Ba₃Ga₃HHf₃O₁₄ (No. 7)
functional: ML-r²SCAN shifted to the HSE06 gap
onset of direct absorption at 10 per μm: 6.39 eV